Surrogate-model predictions

- LaMg3(111)/V3S(101) junction: ML-predicted r²SCAN+rVV10 work of separation 2.42 J m⁻²
- BaSe(100)/PbTe(110) junction: ML-predicted r²SCAN+rVV10 work of separation 0.44 J m⁻²
- NbGa3(001)/TiSe(10-10) junction: ML-predicted r²SCAN+rVV10 work of separation 1.46 J m⁻²
- Pr(0001)/NbP(103) junction: ML-predicted r²SCAN+rVV10 work of separation 2.88 J m⁻²